Every entry in this file is a machine-learned estimate of what the listed functional would return, not a calculated or measured result. Some random noise has been added.

The estimated r2SCAN data give the interface segregation energy (lowest-energy interface site minus semiconductor bulk site) for an interstitial nickel atom at the interface of Hf5Ge3 (Mn5Si3 type) on Si (001) (remark: an idealized interface) as about -2.06 eV.
Density functional theory with estimated r2SCAN puts the segregation energy per atom (most stable interface position minus a position inside the semiconductor) for the CoSi2 (fluorite type)/SiGe (110) heterointerface hosting interstitial iron (remark: an idealized interface) at -3.0 eV.
Question: For an interface between VSi2 and Ge (111) containing antimony substituting for Ge (remark: an idealized interface), what is the bulk-to-interface transfer energy (dopant energy at the best interface site minus that in the semiconductor) in estimated r2SCAN? Answer: about -1.2 eV.
The table lists the estimated r2SCAN interfacial dopant segregation energy for Ti2Cu3 (relaxed from COD 1525232) on Ge (001) with one magnesium atom in place of a host Ge atom at the interface (remark: an idealized interface) as about -1.70 eV.
Property: dopant segregation energy (best interface site relative to the semiconductor interior, negative if the interface is preferred); system: an interstitial boron atom sitting between the CoSi film and the SiGe (110) surface (remark: an idealized interface); estimated r2SCAN value: -3.6 eV.
For a system consisting of antimony substituting for Si at the interface between CuAl (relaxed from COD 9017528) and SiGe (110) (remark: an idealized interface), the estimated r2SCAN segregation energy (energy change on moving the dopant from inside the semiconductor to its most stable interface site) is about -1.26 eV.
Our estimated r2SCAN estimate of the interfacial segregation energy for aluminum at a site normally held by Si sitting between the a-HfO2 film and the Si (001) surface (remark: an idealized interface; a learned potential made the glass) is about -0.96 eV.
Checked the estimated r2SCAN segregation energy per atom (most stable interface position minus a position inside the semiconductor) for the Sc_i defect at the buried interface of NbCo2Ga-covered Si (001) (remark: an idealized interface) and got -3.74 eV.
Estimated r2SCAN segregation energy (energy change on moving the dopant from inside the semiconductor to its most stable interface site) for the Ag_i defect at the boundary between Si (110) and a film of Hf5Ge3 (remark: an idealized interface): -2.66 eV.
